Compound  Symmetry  Theory  Largest piezoelectric energy harvesting (PEH) figure of merit [GPa]
tetragonal K₂CdSnS₄  #121  ML-r²SCAN+rVV10 and r²SCAN  1.05
rhombohedral AgIn₂SbO₆  #146  ML-r²SCAN+U and HSE06  1.43